Values estimated by a neural network.

amorphous Si44H37C15N4 at 1.983 g/cm³; ML-r2SCAN+rVV10 (remark: a learned potential made the glass); Young's modulus 76 GPa
a-Hf<sub>0.56</sub>Si<sub>0.38</sub>La<sub>0.06</sub>O<sub>1.97</sub>; ML-r2SCAN+rVV10 (remark: a learned potential made the glass); Young's modulus 103 GPa
a-Zr<sub>0.52</sub>La<sub>0.37</sub>Hf<sub>0.11</sub>O<sub>1.815</sub>; ML-r2SCAN+rVV10 (remark: a learned potential made the glass); Young's modulus 112 GPa
a-B<sub>24</sub>Fe<sub>66</sub>Zr<sub>10</sub>; ML-r2SCAN (remark: a learned potential made the glass; the modulus is about 15% above a fully relaxed glass's); Young's modulus 166 GPa
a-Nb<sub>0.52</sub>Ge<sub>0.45</sub>B<sub>0.03</sub>O<sub>x</sub>N<sub>y</sub> (N/(N+O) = 0.15); ML-r2SCAN+rVV10 (remark: a learned potential made the glass); Young's modulus 73 GPa
a-C<sub>0.44</sub>Si<sub>0.3</sub>N<sub>0.15</sub>H<sub>0.11</sub> (ρ = 2.562 g/cm³); ML-r2SCAN+rVV10 (remark: a learned potential made the glass); Young's modulus 215 GPa
a-Si<sub>0.58</sub>Ta<sub>0.18</sub>La<sub>0.12</sub>Ti<sub>0.12</sub>O<sub>2.03</sub>; ML-r2SCAN+rVV10 (remark: a learned potential made the glass); Young's modulus 69 GPa
a-H<sub>31</sub>Ta<sub>69</sub> (ρ = 1.728 g/cm³); ML-r2SCAN+rVV10 (remark: a learned potential made the glass); Young's modulus 141 GPa